At the ML-DD-RSH-CAM level, a Zn-for-Cu substitution in CuKCO3 [No. 14] (remark: further charges may be stable) shows a transition level above valence band (+1/0) of 3.52 eV.